Predictions of a model fitted to DFT

| crystal | case | method | remark | formation energy with Fermi level at valence band top (charge +1) [eV] |
|---|---|---|---|---|
| olivine-type Ca2SiSe4 | Co substitutional on Ca (Co_Ca), at the allowed chemical potentials that minimize its formation energy | ML-r2SCAN+rVV10 with HSE06 band edges | further charges may be stable | 0.03 |